Neural-network predictions for materials that may not exist (not simulated directly)

At the ML-r2SCAN level, Tl2U3O8(TeO3)2 (P-1) shows a valence-band hole effective mass of 6.5 m_0.
According to ML-r2SCAN+rVV10, ordered Cs0.5Li0.5CuCl2 (I222, no. 23) has a valence-band hole effective mass of 1.88 m_0.